| formula | method | electron injection barrier [eV] |
|---|---|---|
| Ba(110)/rhombohedral oxyfluoride-structured YOF(0001) stack | ML-r²SCAN+rVV10 with HSE06 band edges | 0.95 |
| Cd(0001)/HfO2(111) (baddeleyite type) stack | ML-r²SCAN+rVV10 with HSE06 band edges | 1.39 |